Compound; Space group; Case; Method; Remark; (+/0) thermodynamic transition level above the valence band edge [eV]
scandium oxide Sc2O3; Ia-3, no. 206; nitrogen substitutional on oxygen (NO); ML-HSE06; further charges may be stable; 1.86